Surrogate-model predictions

Within ML-estimated r2SCAN+rVV10, the NdPt$_{2}$(100)/Mo$_{3}$Si(100) interface is found to have an ideal work of separation of 3.77 J m⁻².

the ScGe(010)/YOF(0001) interface was studied in ML-estimated r2SCAN+rVV10 (remark: this method failed a lab check: work of separation), where its ideal work of separation equals 0.64 J m⁻².

P-3m1 Mg3Sb2(0001) on Pmn21 Ag3AsS4(010) was studied in ML-estimated r2SCAN+rVV10, where its ideal work of separation equals 1.11 J m⁻².

P3121 GaPO4(0001) on P63/mmc BaAgSb(0001) was studied in ML-estimated r2SCAN+rVV10, where its ideal work of separation equals 2.16 J m⁻².

I4/mcm TiSb2(110) on Fm-3m Ag(110) was studied in ML-estimated r2SCAN+rVV10, where its ideal work of separation equals 1.74 J m⁻².

Within ML-estimated r2SCAN+rVV10, the RuAl(110)/XeF$_{2}$(101) interface (remark: this method failed a lab check: work of separation) is found to have an ideal work of separation of 2.75 J m⁻².

the TiB(001)/Ti$_{3}$AlN(110) interface was studied in ML-estimated r2SCAN+rVV10, where its ideal work of separation equals 5.61 J m⁻².

Within ML-estimated r2SCAN+rVV10, the LaCuOS(001)/Na$_{2}$S$_{5}$(001) interface is found to have an ideal work of separation of 0.96 J m⁻².

wurtzite-structured ZnO(10$\bar{1}$0) with a Ca(001) overlayer was studied in ML-estimated r2SCAN+rVV10 (remark: this method failed a lab check: a work of adhesion's change between two substrates), where its ideal work of separation equals 1.9 J m⁻².

the Ta$_{2}$C(01$\bar{1}$1)/CuScO$_{2}$(10$\bar{1}$0) interface was studied in ML-estimated r2SCAN+rVV10 (remark: this method failed a lab check: work of separation), where its ideal work of separation equals 2.41 J m⁻².

Within ML-estimated r2SCAN+rVV10, Sr-terminated orthorhombic perovskite-structured SrSnO$_{3}$(010) with a NiAl(110) overlayer (remark: this method failed a lab check: a work of adhesion's change between two substrates) is found to have an ideal work of separation of 1.13 J m⁻².

Fm-3m Pt(100) on Fm-3m Co2MnSn(100) was studied in ML-estimated r2SCAN+rVV10, where its ideal work of separation equals 5.12 J m⁻².